Estimates, from a fitted model

# ML-estimated in-plane lattice constant [Angstrom]; ML-estimated formation enthalpy [eV atom⁻¹]; ML-estimated characteristic Debye temperature [K]; ML-estimated mean atomic volume [Å³]; ML-estimated rigidity [GPa]
MgGa4Pt2 (I4/mmm): 8.7 -0.60 279 16.38 46.4
Ba0.89Sr0.11LiF3 (Pm-3m): 4.06 -3.81 407 12.90 43.8
NiB12 (Fm-3m): 6.3 -0.09 1131 7.20 179
Ce4As3 (I-43d): 8.7 -1.42 231 26.7 36.2
Li2Nb4C (Fd-3m): 10.6 -0.22 393 14.93 67
PrAl8Si2Au3 (P4/mmm): 4.74 -0.43 349 18.06 49.1
GeSb3 (R-3m): 5.65 0.00 213 27.3 23.2
Cs2CuCl3.18Br0.82 (I4/mmm): 5.94 -1.65 131 32.4 6.1
Ti5.064Si2.464Mg0.0142Al0.4578 (P63/mcm): 7.6 -0.72 556 15.67 90
RbCu4Se3 (P4/mmm): 4.06 -0.44 193 20.4 15.6
Cr0.015Pb0.985Te0.86Se0.14 (Fm-3m): 6.7 -0.37 166 32.5 23.2
CaAsOF (P4/nmm): 4.06 -2.69 320 16.65 27.3
TiN4P12 (Im-3): 9.0 -0.18 488 17.14 42.9
Au6Cs4Se5 (P31m): 9.6 -0.67 86.9 34.3 5.2
CaFe10.9Ta1.1 (I4/mmm): 9.0 0.00 377 13.55 70
Hf0.1Nb0.9 (Im-3m): 4.76 -0.05 246 18.45 33.9
LaAu4Ga2 (I4/mmm): 6.8 -0.53 189 19.21 28.3
LuFe1.1Ni0.9Si2 (I4/mmm): 3.87 -0.69 392 14.55 78
K5ZnSi2 (P63/mmc): 7.0 -0.11 206 36.9 7.2
YbTlRh (P-62m): 7.1 -0.53 176 21.0 28.9
CaSrGd2O5 (P4/mbm): 8.2 -3.53 394 14.87 63
EuCo1.07Ni0.93As2 (I4/mmm): 4.02 -0.72 238 17.28 37.7
FeAs2F12 (I-42d): 6.7 -2.26 211 13.82 8.4
Cd3SbBr3 (Pm-3m): 8.3 -0.70 157 31.8 11.8
LuV3Pt7 (R-3c): 5.19 -0.60 298 15.30 100
TaGeSb (P4/nmm): 3.72 -0.31 362 18.82 93
CsBa4P3 (P4/mmm): 5.28 -1.02 159 36.9 11.8
CeNi3C (Pm-3m): 4.16 -0.40 294 12.94 54
InTmIr (P-62m): 7.8 -0.73 211 20.4 40.3
Li2.4As0.56Se0.44 (Fm-3m): 5.25 -1.03 421 16.54 31.6
La0.01Ce0.99Si2Ag2 (I4/mmm): 4.24 -0.45 299 19.24 52
HoSZnAs2 (P-3m1): 4.21 -1.08 267 21.6 36.4